Values estimated by a neural network (not simulated directly).

compound; space group; theory; average electron effective mass [m_e]
O₃RaSi; R3̄m; ML-r2SCAN meta-GGA; 0.37
S₂SiSr₂Te₂; P2₁/m; ML-r2SCAN+rVV10; 0.47
Ag₃Be₂F₈Li; P2₁/c; ML-r2SCAN meta-GGA; 0.65
Ag₂CuO₄P; P1; ML-r2SCAN+rVV10; 0.81